Estimated by a model fitted to DFT

Q: What does ML-estimated HSE06 give for Nb on Hf's site next to interstitial Fe in monoclinic HfO2 in P21/c?
A: The binding energy of the complex ((Nb_Hf-Fe_i)[+] formed from Nb_Hf[+] + Fe_i[0], positive = bound) is 0.32 eV.